These calculated values have been blurred a little, so none is exact

Within approximate HSE06, the (C<sub>O</sub>–Sr<sub>Hf</sub>) defect complex in ferroelectric orthorhombic hafnium(IV) oxide is found to have an E<sub>b</sub> (positive = bound) for (C<sub>O</sub>–Sr<sub>Hf</sub>)[3−] formed from C<sub>O</sub>[−] + Sr<sub>Hf</sub>[2−] of -0.27 eV.
Within approximate HSE06, the (C<sub>Si</sub>–C<sub>Si</sub>) defect complex in alpha-quartz silicon(IV) oxide (remark: C_Si–C_Si(0) may not be converged) is found to have an E<sub>b</sub> (positive = bound) for (C<sub>Si</sub>–C<sub>Si</sub>)[0] formed from C<sub>Si</sub>[0] + C<sub>Si</sub>[0] of -1.19 eV.
F on O's site next to Ga on Al's site in θ-Al2O3 (space group C2/m) was studied in approximate HSE06, where its E<sub>b</sub> (positive = bound) for (F<sub>O</sub>–Ga<sub>Al</sub>)[+] formed from F<sub>O</sub>[+] + Ga<sub>Al</sub>[0] equals -0.18 eV.